A machine-learned model estimated all of the following values to approximate the stated functional; they are not calculations or measurements. Some random noise has been added.

[surrogate HSE06] The neutral-state binding energy for monolayer MoTe2 containing one Cl atom adsorbed on the sheet and an extra Cl atom on the monolayer as nearest neighbours is about 0.7 eV.
If surrogate HSE06 is used for Si containing Cl on the Si sublattice and Pt at an interstitial site as nearest neighbours, the resulting pair stabilization energy (energy saved by combining two neutral defects into a neutral complex) is 2.29 eV.
For La on the W sublattice as a nearest neighbour of one Na atom in an interstitial position in bulk 2H-WS2, the surrogate HSE06 pair dissociation energy (energy needed to split the neutral pair into isolated neutral defects) is about 1.3 eV.
The surrogate r2SCAN value of the relaxed separation work for Mg(0001) in contact with HfO2(-111) (baddeleyite structure) across an interface containing H at 0.80 monolayer coverage (remark: not checked against measurements) is 0.99 J/m2.
According to surrogate HSE06, the binding energy for one Cr atom in an interstitial position and one F atom in place of a host C atom side by side in 4H-SiC (remark: all defects neutral) equals about 3.27 eV.
The surrogate r2SCAN number for the best-site segregation energy (interface minus semiconductor interior) of a single Li interstitial at the buried interface of Mo3Si-covered SiGe(110) (remark: an idealized interface) is -0.58 eV.
For Ag at an interstitial site at the Ge(111) face beneath a layer of C49-TiSi2 (C49) (remark: an idealized interface), the surrogate r2SCAN interface segregation energy (referenced to the dopant inside the semiconductor, negative if the best interface site attracts it) is about -1.4 eV.
In the case of Ta at an interstitial site at an interface site in the amorphous Dy2O3/SiGe(001) stack (remark: an idealized interface; a learned potential made the glass), the solute segregation energy (energy with the dopant at its preferred interface site less that with it in the semiconductor) from surrogate r2SCAN is about -7.5 eV.
The predicted work of separation (relaxed separated slabs minus the joined interface, per unit area, with the impurity on its preferred side) for a film of In(101) on MoSi-ended Mo3Si(001) (A15 structure) with 12.6 B atoms per square nanometre at the interface (remark: not checked against measurements), using surrogate r2SCAN, is about 1.16 J/m2.
Density functional theory with surrogate r2SCAN puts the relaxed work of separation (impurity left on the energetically preferred surface) for the Ag(111)/W5Si3-type Mo5Si3(101) boundary decorated with 1.3e15 atoms/cm² of S (remark: not checked against measurements) at about 0.6 J/m2.
[surrogate r2SCAN] The interface segregation energy for substitutional Se on the Si site at the Si(110) face beneath a layer of TaC (rock salt) (remark: an idealized interface) is about -2.2 eV.
In the case of an interface holding O at a dose of 1.0e15 cm^-2 between Ir(111) and HfO2(111) (baddeleyite structure) (remark: this method failed a lab check: a work of adhesion's change between two substrates), the relaxed adhesion energy (work per area to split the interface, minimized over which surface keeps the impurity) from surrogate r2SCAN+rVV10 is 0.3 J/m².
The surrogate HSE06 neutral-pair binding energy (positive when the pair is more stable than its separate neutral parts) for one S atom in place of a host C atom with the Cd_Si substitutional defect as its nearest neighbour in SiC (F-43m) is about 3.55 eV.
